According to ML-DFT (r2SCAN), Sr$_2$PZn$_4$Ga$_3$ (No. 115) has an interband ε2 (0.75 eV) of 34.7.
At the ML-r2SCAN+rVV10 and r2SCAN level, C$_6$H$_9$NO$_3$ (No. 2) shows a strongest infrared line of 2763 cm-1.